# Neural-network predictions for real and hypothetical materials (not first-principles results)

* Bi4MgTe7 in P-3m1, neutral tellurium-site vacancy, Te-rich conditions: ML-r2SCAN+rVV10 defect formation enthalpy ΔHf 1.77 eV